Compound	Functional	Largest longitudinal piezoelectric voltage constant [mV m/N]
half-Heusler TaPtGa	ML-r2SCAN meta-GGA	5